Machine-learning estimates, not calculations

Crystal  Space group  System  Functional  Remark  (+3/+2) level relative to the valence band maximum [eV]
o-hafnia  Pca2<sub>1</sub>, No. 29  bromine-iron pair (Br<sub>O</sub>–Fe<sub>i</sub>)  ML-predicted HSE06  shallow levels aren't counted  2.54